## Ni (111)/CaF₂ (111)
ML-r2SCAN+rVV10 with HSE06 band edges results
n-type Schottky barrier height: 3.8 eV

## WMgBaF₇ [P2₁/c, monoclinic]
ML-HSE06 results
estimated VBM–CBM gap: 3.8 eV

## PbSnO₃/Ba₀.₅Sr₀.₅Zr₀.₂₅Ti₀.₇₅O₃ heterojunction on Ba₀.₅Pb₀.₅Sn₀.₅Ti₀.₅O₃(001)
an ML model of a dielectric-dependent hybrid+SOC results
remark: this method failed a lab check
conduction band offset (Ba₀.₅Sr₀.₅Zr₀.₂₅Ti₀.₇₅O₃ relative to PbSnO₃): -0.1 eV

## Bi4Se3S3 [R-3m], S on Bi's site, in the growth that favours it most
ML-r2SCAN+rVV10 with HSE06 band edges results
remark: further charges may be stable
formation energy with the Fermi level at midgap: 1.3 eV